Estimates for ideal, clean interfaces

| formula | method | remark | work of separation [J/m²] |
|---|---|---|---|
| AlP (110) (F4̄3m) with a MoP (101̄0) (P6̄m2) overlayer | ML-r²SCAN+rVV10 | this method failed a lab check: work of separation | 1.33 |
| Fm-3m Cu(111) on P6/mmm LaGa2(0001) | ML-r²SCAN+rVV10 | - | 2.94 |
| ZrSi₂ (001) (Cmcm) with a TiAl₃ (001) (I4/mmm) overlayer | ML-r²SCAN+rVV10 | - | 3.15 |
| TiH₂ (101) (I4/mmm) with a SrMg (110) (Pm3̄m) overlayer | ML-r²SCAN+rVV10 | - | 1.33 |
| Zr₂Si (001) (I4/mcm) with a LaS (100) (Fm3̄m) overlayer | ML-r²SCAN+rVV10 | - | 1.77 |
| YB₂ (101̄1) (P6/mmm) with a Pt₂Ge (101̄1) (P6̄2m) overlayer | ML-r²SCAN+rVV10 | - | 3.46 |
| La₂O₃ (0001) (P3̄m1) with an YSF (0001) (P6₃/mmc) overlayer | ML-r²SCAN+rVV10 | - | 1.34 |
| B-terminated TaB₂ (0001) (aluminium diboride type) with a Pb (001) overlayer | ML-r²SCAN+rVV10 | this method has passed no lab check, and failed one on pairs that react | 1.29 |
| R-3m RbYS2(10-14) on I-42m Cu2HgSiTe4(110) | ML-r²SCAN+rVV10 | - | 0.5 |
| Pm-3m TiRu(110) on Fd-3m La2Hf2O7(110) | ML-r²SCAN+rVV10 | this method failed a lab check: work of separation | 1.4 |
| B-terminated HfB₂ (0001) (aluminium diboride type) with a Ni (001) overlayer | ML-r²SCAN+rVV10 | this method has passed no lab check, and failed one on pairs that react | 5.43 |
| YAlO₃ (001) (orthorhombic perovskite type) with a Li (110) overlayer | ML-r²SCAN+rVV10 | this method failed a lab check: a work of adhesion's change between two substrates | 1.35 |